A fitted model's guesses for known or invented materials (not first-principles results)

ML-r2SCAN run on BaSrCaH4Cl2 (P4/nmm, #129) finished: G = 25.1 GPa
ML-HSE06 run on SrNi2P2 (strontium nickel phosphide) (P3221, #154) finished: predicted electronic band gap = 0.00 eV
ML-r2SCAN run on Ba2YFe6As6 (P1) finished: G = 31.1 GPa
ML-HSE06 run on Sr4Sb6O19 (I23, #197), Y replacing Sr (remark: further charges may be stable) finished: (+1/0) defect level above the top of the valence band = 3.26 eV
ML-r2SCAN run on NaHg6Zn (I-42m) finished: heat of formation = -0.06 eV/atom
ML-r2SCAN run on Co3PdO6 (cobalt palladium oxide) (P2/m, #10) finished: predicted electronic band gap = 0.09 eV
ML-r2SCAN run on BaPdPtAl (R3m) finished: heat of formation = -0.88 eV/atom
ML-HSE06 run on Na2Cu2Si4O11·2H2O (P-1) finished: ε∞ = 2.55